Approximate values from a learned model for real and hypothetical materials.

Calculations on a-SiAsSbSe (atomic ratio Si:As:Sb:Se = 35:7:11:47) with ML-r²SCAN+rVV10 (remark: a learned potential made the glass) yield a Young's modulus of 24 GPa.

With ML-r2SCAN, we obtain for YZn2Al6 (space group Pnnm, No. 58) a predicted band gap of 0.0 eV.

Calculations on the (1 1 0) lithium thioindate surface (space group I-42d, No. 122) with ML-r2SCAN yield an ionization potential of 6.5 eV.

Calculations on TlBe2(BO3)F2 (space group R32) with ML-r2SCAN yield a shear modulus of 32 GPa.

Calculations on Pd migration by the vacancy mechanism in Sc2La2Pd15 (space group R-3m) (path: the easiest) with ML-r²SCAN on a learned potential's paths yield a migration barrier of 1.0 eV.

With ML-r²SCAN+rVV10, we obtain for Cs2CrH5 (space group P4/mmm, No. 123) a bulk modulus of 19 GPa.

With ML-r2SCAN, we obtain for a neutral platinum vacancy (V_{Pt}) in La2PtAu3 (space group Pmmm, No. 47) (μ_Pt at the Pt-rich limit) a defect formation energy of 1.4 eV.

With ML-HSE06, we obtain for thallium-site calcium (Ca_{Tl}) in AlTlF6 (space group R-3m, No. 166) (remark: further charges may be stable) a transition level above valence band (0/-1) of 1.2 eV.

With ML-r²SCAN with HSE06's shift, we obtain for a-Ta–La–O (17.2 at.% Ta, 15.9 at.% La and 66.9 at.% O) (remark: a learned potential made the glass; this method failed a lab check) a predicted Tauc gap of 5.1 eV.

Calculations on antisite gallium on the phosphorus sublattice (Ga_{P}) in Sr3Ga2P4 (space group C2/c, No. 15) with ML-r²SCAN with HSE06 band edges (remark: further charges may be stable) yield a transition level above valence band (+1/0) of 0.3 eV.

With ML-r2SCAN, we obtain for a neutral phosphorus vacancy (V_{P}) in In3AsP2 (space group P6_3mc, No. 186) (μ_P at the P-rich limit) a defect formation energy of 2.9 eV.

Calculations on the (0001) surface of Pd12Al6Sn (space group R-3) with ML-r2SCAN yield a surface energy of 1.3 J/m².

Calculations on the InAs1−xPx (x = 0.875)–Al0.375Ga0.625As0.375Sb0.625 heterointerface, pseudomorphic on InP(001) with ML-HSE06 + SOC (remark: this method failed a lab check) yield a hole barrier from the first layer into the second of -0.7 eV.

Calculations on WC/GaN(10-10) with ML-r2SCAN yield an interface energy of 3.3 J/m².

With ML-r2SCAN, we obtain for amorphous HfO2 covered by Ti3Ir (remark: a learned potential made the glass) a unrelaxed work of separation of 3.8 J/m².

Calculations on Tm2MgZrO6 (space group Ibca) with ML-HSE06 (remark: without LO-TO splitting) yield a top optical phonon of 690 cm⁻¹.

With ML-HSE06 + SOC, we obtain for the GaSb–In0.25Al0.75As0.875P0.125 heterointerface, pseudomorphic on InAs(001) (remark: this method failed a lab check) an electron barrier from the first layer into the second of -0.1 eV.

With an ML model of the study of a defect (r²SCAN, against HSE06's band edges), we obtain for interstitial nickel (Ni_{i}) in zinc sulfide (space group P6_3mc, No. 186) (remark: further charges may be stable) a defect's formation energy in mid-gap, under the growth that favours it of 2.0 eV.

With ML-r²SCAN with hybrid band edges, we obtain for amorphous Nb0.8Si0.2O2.4 on GaP (remark: a learned potential made the glass; this method failed a lab check) an electron barrier of 0.2 eV.

With ML-r²SCAN+rVV10, we obtain for Ca6Bi2S9 (space group C2/c) an energy of formation of -1.9 eV per atom.

With ML-r²SCAN+rVV10, we obtain for the (1 1 0) RbInTe2 surface (space group I4/mcm, No. 140) an ionization potential of 3.4 eV.

With an ML model of a dielectric-dependent hybrid + SOC, we obtain for the β-Al0.25In0.25Ga1.5O3–β-Al0.75In0.5Ga0.75O3 heterointerface, pseudomorphic on β-In0.5Ga1.5O3(010) (remark: this method failed a lab check) a hole barrier from the first layer into the second of 0.0 eV.

Calculations on the LaAlO3–CaSnxGe1−xO3 (x = 0.75) heterointerface, pseudomorphic on SrTiO3(001) with an ML model of a dielectric-dependent hybrid + SOC (remark: this method failed a lab check) yield a hole barrier from the first layer into the second of 0.6 eV.

With ML-r2SCAN, we obtain for Zr3GaN2 (space group P6_3/mmc, No. 194) a shear modulus of 117 GPa.

With ML-r2SCAN, we obtain for Nb5Sb4 on AlGaN2(0001) an interface energy of 1.4 J/m².

With an ML model of a dielectric-dependent hybrid + SOC, we obtain for the β-Al0.75In0.5Ga0.75O3–β-Ga2O3 heterointerface, pseudomorphic on β-AlIn0.25Ga0.75O3(010) (remark: this method failed a lab check) a hole barrier from the first layer into the second of 0.1 eV.

With ML-r²SCAN+rVV10, we obtain for a-Si–Mg–B–Al–O–N (25.6 at.% Si, 6.5 at.% Mg, 4.9 at.% B, 3.7 at.% Al, 36.8 at.% O and 22.5 at.% N) (remark: a learned potential made the glass) a density of 2.7 g/cm³.

Calculations on interstitial thallium (Tl_{i}) in K2BaSnTe4 (space group I-42m, No. 121) with an ML model of the study of a defect (r²SCAN, against HSE06's band edges) (remark: further charges may be stable) yield a defect's formation energy in mid-gap, under the growth that favours it of 1.1 eV.

Calculations on Tl2BiSbTe4 (space group R-3m, No. 166) with ML-r²SCAN+rVV10 (remark: without LO-TO splitting) yield a top optical phonon of 134 cm⁻¹.

With ML-r2SCAN, we obtain for amorphous Al2O3 covered by AuBa, with 4.5 O/nm² at the interface (remark: a learned potential made the glass) a unrelaxed work of separation of 2.2 J/m².

Calculations on Th2B2N (space group P-6m2, No. 187) with ML-r2SCAN yield a bulk modulus of 157 GPa.

With ML-r²SCAN+rVV10 with HSE06 band edges, we obtain for the ThSe(100)/BaZrN2(001) contact (remark: this method failed a lab check) an electron barrier of -0.1 eV.